α-GaF₃ by ML-r2SCAN → single-crystal elastic constant C44 70.8 GPa
CaICl in Pnma by ML-r²SCAN+rVV10 shifted to the HSE06 gap → ideal PCE at 0.5 μm absorber thickness (direct transitions only) 0.1 %